Machine-learning estimates, not calculations

Crystal  Theory  Remark  Work of separation [J/m²]
P-3m1 PtTe2(0001) on P4/nmm Ba2OTe(001)  ML-estimated r²SCAN+rVV10  this method failed a lab check: work of separation  0.4
Fm-3m Ag(110) on Pm-3m Ti3AlN(110)  ML-estimated r²SCAN+rVV10  -  3.7
R-3m NaYS₂(10-14) with a Pnma CaZrO₃(010) overlayer  ML-estimated r²SCAN+rVV10  -  1.7
Pm-3m TaIr₃(111) with a Pm-3m RuAl(100) overlayer  ML-estimated r²SCAN+rVV10  -  5.3
P-31m BaSb₂O₆(10-11) with a Pm-3m PrHg(110) overlayer  ML-estimated r²SCAN+rVV10  this method failed a lab check: work of separation  2.6
Pna2₁ CdP₂(100) with a P6₃/m Ti₃Se₄(10-10) overlayer  ML-estimated r²SCAN+rVV10  this method failed a lab check: work of separation  0.9
Fm-3m BaF₂(111) with an Im-3m Cr(110) overlayer  ML-estimated r²SCAN+rVV10  this method failed a lab check: work of separation  0.7
Pc Ag₂ZnSiS₄(010) with a Pnnm Bi₂O₂S(110) overlayer  ML-estimated r²SCAN+rVV10  -  0.6
R3m BaTiO₃(11-20) with a P4₁32 Ta₃Al₂C(110) overlayer  ML-estimated r²SCAN+rVV10  this method failed a lab check: work of separation  2.3
I-42m Cu₂CdSnS₄(001) with a Fm-3m CaS(100) overlayer  ML-estimated r²SCAN+rVV10  -  0.7
P-4m2 AlGaAs2(112) [zincblende (110)] on Pmc21 AlGaN2(100) [wurtzite (11-20)]  ML-estimated r²SCAN+rVV10  -  1.3
Cmcm TlI(001) with a Fm-3m ScB₁₂(111) overlayer  ML-estimated r²SCAN+rVV10  this method failed a lab check: work of separation  0.7